Approximate values from a learned model for materials that may not exist.

formula & functional & remark & work of separation (WoS) [J/m^2] \\
\hline
Pnma Sb2Se3(101) on F-43m LiAlSi(110) & ML-r2SCAN+rVV10 & this method failed a lab check & 0.88 \\
Im-3m Li(100) deposited on Fm-3m SrSe(100) & ML-r2SCAN+rVV10 & this method failed a lab check & 0.50 \\
P6$_3$mc AlN(10-10) deposited on P-6m2 InSe(0001) & ML-r2SCAN+rVV10 & this method failed a lab check & 0.43 \\
F-43m SiGe(110) on C2/c SnNb2O6(001) & ML-r2SCAN+rVV10 & this method failed a lab check & 1.11 \\